Provenance: each value below was estimated by a machine-learned model emulating the named method, and none was calculated or measured. Some random noise has been added.

When a single Mg atom replacing Si in the interfacial region of Sr/Si(110) (remark: an idealized interface) is treated with surrogate r2SCAN, the bulk-to-interface transfer energy (dopant energy at the best interface site minus that in the semiconductor) is -3.07 eV.
System: the Zr interstitial located at the Si(001)/amorphous TaYO4 boundary (remark: an idealized interface; a learned potential made the glass); functional: surrogate r2SCAN; best-site segregation energy: -1.35 eV.
Going by surrogate r2SCAN, the bulk-to-interface transfer energy (dopant energy at the best interface site minus that in the semiconductor) for the Be (hcp)/Si(110) heterointerface hosting Al at an interstitial site (remark: an idealized interface) should be -1.92 eV.
The surrogate r2SCAN number for the best-site segregation energy (interface minus semiconductor interior) of one N atom in place of a host Ge atom at the interface between ZrGe and Ge(111) (remark: an idealized interface) is -3.45 eV.
The surrogate r2SCAN prediction for the energy of segregation (dopant at the optimal interface site minus dopant in the semiconductor) of a single B interstitial at the junction of amorphous SnO2 and Si(001) (remark: an idealized interface; a learned potential made the glass) is about -4.1 eV.
For one Cr atom in an interstitial position at the Si(001) face beneath a layer of CuAl (relaxed from COD 9017528) (remark: an idealized interface), the surrogate r2SCAN segregation energy (minimum dopant energy over interface sites minus its energy within the semiconductor) is -1.88 eV.
Surrogate r2SCAN | a single Cu interstitial at the V3B2 (relaxed from COD 1510850)/Si(001) interface (remark: an idealized interface) | segregation energy (final minus initial energy as the dopant leaves the semiconductor interior for the best interface site) | about -1.9 eV
We report the surrogate r2SCAN dopant segregation energy (positive if the dopant prefers the semiconductor interior to every interface site) for C at an interstitial site at the interface between NbB (relaxed from COD 1511254) and Si(001) (remark: an idealized interface) as about -2.7 eV.
The short answer is that the surrogate r2SCAN interfacial dopant segregation energy for the AuCu3/Si(001) interface with an interstitial Pt atom (remark: an idealized interface) is -0.7 eV.
According to surrogate r2SCAN, the dopant segregation energy for In on the Ge sublattice at the Ge(001) face beneath a layer of Cu (remark: an idealized interface) equals about -0.5 eV.
In surrogate r2SCAN, the segregation energy per dopant atom associated with Ag at an interstitial site at the interface between Nb3In (relaxed from COD 1538629) and Si(111) (remark: an idealized interface) is -2.66 eV.
The predicted interfacial segregation energy for Sc3RuC4 (relaxed from COD 4302610) on Si(110) with Zn on the Si sublattice at the interface (remark: an idealized interface), using surrogate r2SCAN, is -1.10 eV.
